Surrogate-model predictions

* film of HoTl (100) [Pm-3m] on silicon (110) [Fd-3m]: estimated r2SCAN+rVV10 (remark: this method failed a lab check: work of separation) work of interfacial separation 3.2 J m-2
* film of lithium orthoniobate (100) [I-43m] on palladium diselenide (001) [Pbca]: estimated r2SCAN+rVV10 work of interfacial separation 0.4 J m-2
* film of Ba2ZnAs2 (010) [Ibam] on barium trisulfide (100) [P-421m]: estimated r2SCAN+rVV10 work of interfacial separation 0.9 J m-2
* R-3m Bi(0001) on F-43m AlP(111)A: estimated r2SCAN+rVV10 (remark: this method failed a lab check: work of separation) work of interfacial separation 0.7 J m-2